Values estimated by a neural network (not calculations):

When Hg1 La2 O6 Ti1 [R3, No. 146] is calculated with ML-r2SCAN, the electron effective mass is 1.07 m_e.
When B4 H16 K1 Sc1 [Cmcm, No. 63] is calculated with ML-r2SCAN, the electron effective mass is 3.4 m_e.
We ran ML-r²SCAN+rVV10 on Br3 I1 Ru1 [Cm, No. 8] and found that its electron effective mass is 4.7 m_e.
When Ca6 Cu1 O16 Pd3 Y2 [Pc, No. 7] is calculated with ML-HSE06 with spin-orbit coupling where it matters, over all directions, the electron effective mass is 4.3 m_e.
When Ba1 F6 Ge2 [C2/m, No. 12] is calculated with ML-r²SCAN+rVV10, the electron effective mass is 1.02 m_e.
We ran ML-r2SCAN on Al1 Bi1 F10 H1 Sc1 [P1̄, No. 2] and found that its electron effective mass is 3.6 m_e.
We ran ML-r²SCAN+U on ZnSiO₃ (zinc metasilicate) [P2₁2₁2₁, No. 19] and found that its electron effective mass is 0.44 m_e.
We ran ML-r²SCAN+rVV10 on Cs6 Li2 Mo2 S10 Sn1 Zn1 [P1̄, No. 2] and found that its electron effective mass is 8.0 m_e.
When Ba6 Cl3 N1 P2 [C2/m, No. 12] is calculated with ML-r²SCAN+rVV10, the electron effective mass is 0.57 m_e.
We ran ML-r²SCAN+rVV10 on F16 H4 Sb2 Zn1 [P1̄, No. 2] and found that its electron effective mass is 0.82 m_e.
We ran ML-r²SCAN+rVV10 on LiLaTeO [P4/nmm] and found that its electron effective mass is 0.73 m_e.
We ran ML-r2SCAN on C₁₂H₁₁NO₃S₂ [P1̄, No. 2] and found that its electron effective mass is 6.1 m_e.
We ran ML-r2SCAN on Ag1 F12 K2 Rh3 [R3̄m, No. 166] and found that its electron effective mass is 5.3 m_e.
When K2NaTlSn2O6 [Cm] is calculated with ML-r2SCAN, the electron effective mass is 0.68 m_e.
When Fe1 O3 Rh1 [Pna2₁, No. 33] is calculated with ML-r²SCAN+U, the electron effective mass is 9.1 m_e.
We ran ML-r²SCAN+rVV10 on ZnSiP₂ (zinc silicon phosphide) [I4̄2d, No. 122] and found that its electron effective mass is 0.36 m_e.
When H8 I6 N2 Pd1 [P2₁/c, No. 14] is calculated with ML-r²SCAN+rVV10, the electron effective mass is 0.50 m_e.
When C13H17PO4Se [P21] is calculated with ML-r²SCAN+rVV10, the electron effective mass is 6.7 m_e.
When Nb1 O6 Pb1 U1 [P3̄1c, No. 163] is calculated with ML-r²SCAN+U, the electron effective mass is 12.9 m_e.
When LaHfNbO6 [P-31c] is calculated with ML-r²SCAN+rVV10, without spin-orbit coupling, over all directions, the electron effective mass is 4.1 m_e.
When Ba3ZrS5 [I4/mcm] is calculated with ML-r²SCAN+rVV10, the electron effective mass is 1.20 m_e.
We ran ML-r2SCAN on Ba1 Ca3 O24 S6 Sr2 [Pmc2₁, No. 26] and found that its electron effective mass is 0.59 m_e.
When C₂₆H₂₄Cl₆N₂O₂Cd [P1̄, No. 2] is calculated with ML-r²SCAN+rVV10, the electron effective mass is 7.0 m_e.
When Lu1 Mn1 Mo1 O9 Pu1 Rb1 [P312, No. 149] is calculated with ML-r2SCAN, the electron effective mass is 8.9 m_e.
We ran ML-r²SCAN+rVV10 on Ba1 Ca2 Mn1 S4 [Cmcm, No. 63] and found that its electron effective mass is 0.63 m_e.
We ran ML-r2SCAN on Mg2 O1 Se1 [P4̄m2, No. 115] and found that its electron effective mass is 0.270 m_e.
When Gd7 In1 Mo12 O48 [Cm, No. 8] is calculated with ML-r2SCAN, the electron effective mass is 4.0 m_e.
When Ba1 Co4 O14 Si2 Sr3 [Cc, No. 9] is calculated with ML-r2SCAN, the electron effective mass is 21.0 m_e.
When Al6H10 [Cmc21] is calculated with ML-r²SCAN+rVV10, the electron effective mass is 0.54 m_e.
When K3SrLi7Se6 [C2/m] is calculated with ML-r2SCAN, the electron effective mass is 0.40 m_e.
When Ac2 Ga3 O6 Pu1 [C2/m, No. 12] is calculated with ML-r2SCAN, the electron effective mass is 3.9 m_e.
We ran ML-r2SCAN on F7 Rb1 Sn1 [P2₁/c, No. 14] and found that its electron effective mass is 11.1 m_e.